Learned estimates of DFT results for materials that may not exist (not first-principles results):

- ZnSeO3 [Pnma], at 300 K: ML-DFT (r2SCAN) lattice thermal conductivity of a polycrystal with 100 nm grains 1.87 W m-1 K-1
- Zr3Co3Ge2P [P-62m, no. 189]: ML-DFT (r2SCAN) Θ_D 476 K
- HfTiZnIn [P4mm, no. 99]: ML-DFT (r2SCAN) optical absorption per unit volume of a small spherical particle in water between 400 and 700 nm 15.4 μm²/μm³
- Y3Ga4Si6 [P-3m1, no. 164]: ML-DFT (r2SCAN) Fermi-level density of states 0.291 per eV per atom